Li2SnTeO6 (#34); ML-r2SCAN; hole Frohlich coupling 5.8
Ba2RaLi12As6 (Ibca); ML-r2SCAN+rVV10 and r2SCAN; hole Frohlich coupling 1.42